Machine-learning estimates for possibly hypothetical materials.

We ran ML-r²SCAN+rVV10 on the Al(001)/NbB(010) interface (remark: this method failed a lab check) and found that its work of interfacial separation per unit area is 3.94 J m-2. We ran ML-r²SCAN+rVV10 on the In(101)/AlF3(01−12) interface (remark: this method failed a lab check) and found that its work of interfacial separation per unit area is 0.26 J m-2. When the Ir(001)/InTaO4(−111) interface is calculated with ML-r²SCAN+rVV10 (remark: this method failed a lab check), the work of interfacial separation per unit area is 1.71 J m-2. When the CuZn(110)/CdF2(111) interface is calculated with ML-r²SCAN+rVV10 (remark: this method failed a lab check), the work of interfacial separation per unit area is 0.70 J m-2. We ran ML-r²SCAN+rVV10 on the Os(0001)/tungsten carbide-structured TaN(10−10) interface (remark: this method failed a lab check) and found that its work of interfacial separation per unit area is 2.98 J m-2. When the Au(001)/AlN(10−10) interface is calculated with ML-r²SCAN+rVV10 (remark: this method failed a lab check), the work of interfacial separation per unit area is 1.90 J m-2. We ran ML-r²SCAN+rVV10 on NiAl(110) on BeO(11−20) (wurtzite structure) (remark: this method failed a lab check) and found that its work of interfacial separation per unit area is 0.58 J m-2. When RuAl(110) on SrO-ended SrTiO3(001) (cubic perovskite structure) is calculated with ML-r²SCAN+rVV10 (remark: this method failed a lab check), the work of interfacial separation per unit area is 0.95 J m-2. When the Ir(001)/W2C(101) interface is calculated with ML-r²SCAN+rVV10 (remark: this method failed a lab check), the work of interfacial separation per unit area is 5.20 J m-2. We ran ML-r²SCAN+rVV10 on the Ir(111)/VSi2(11−21) interface (remark: this method failed a lab check) and found that its work of interfacial separation per unit area is 4.80 J m-2. When the Re(0001)/V-terminated SrVO3(001) interface is calculated with ML-r²SCAN+rVV10 (remark: this method failed a lab check), the work of interfacial separation per unit area is 2.50 J m-2. We ran ML-r²SCAN+rVV10 on the Pt(001)/Ta-terminated tungsten carbide-structured TaN(0001) interface (remark: this method failed a lab check) and found that its work of interfacial separation per unit area is 6.49 J m-2. We ran ML-r²SCAN+rVV10 on the Rh(001)/MgO(001) interface (remark: this method failed a lab check) and found that its work of interfacial separation per unit area is 1.10 J m-2. We ran ML-r²SCAN+rVV10 on the Cr(110)/WSi2(101) interface (remark: this method failed a lab check) and found that its work of interfacial separation per unit area is 4.17 J m-2. We ran ML-r²SCAN+rVV10 on the Ir(001)/CoSi(110) interface (remark: this method failed a lab check) and found that its work of interfacial separation per unit area is 4.72 J m-2. We ran ML-r²SCAN+rVV10 on the V(110)/Ta-terminated TaB2(0001) interface (remark: this method failed a lab check) and found that its work of interfacial separation per unit area is 5.53 J m-2. When the Co(0001)/Y2SiO5(001) interface is calculated with ML-r²SCAN+rVV10 (remark: this method failed a lab check), the work of interfacial separation per unit area is 1.12 J m-2. When the RuAl(110)/LaScO3(001) interface is calculated with ML-r²SCAN+rVV10 (remark: this method failed a lab check), the work of interfacial separation per unit area is 1.66 J m-2. We ran ML-r²SCAN+rVV10 on the Ti(0001)/Zr-terminated CaZrO3(010) interface (remark: this method failed a lab check) and found that its work of interfacial separation per unit area is 2.52 J m-2. We ran ML-r²SCAN+rVV10 on the Pt(111)/Zr-terminated ZrB2(0001) interface (remark: this method failed a lab check) and found that its work of interfacial separation per unit area is 5.99 J m-2. We ran ML-r²SCAN+rVV10 on the AgMg(110)/S-terminated Ti2SC(0001) interface (remark: this method failed a lab check) and found that its work of interfacial separation per unit area is 1.77 J m-2. We ran ML-r²SCAN+rVV10 on Pt3Sn(111) on Ti2N(110) (anti-rutile structure) (remark: this method failed a lab check) and found that its work of interfacial separation per unit area is 3.97 J m-2. We ran ML-r²SCAN+rVV10 on the Pd(001)/Li2O(110) interface (remark: this method failed a lab check) and found that its work of interfacial separation per unit area is 1.34 J m-2. We ran ML-r²SCAN+rVV10 on Cd(0001) on CoO-ended PtCoO2(01−11) (delafossite structure) (remark: this method failed a lab check) and found that its work of interfacial separation per unit area is 1.76 J m-2.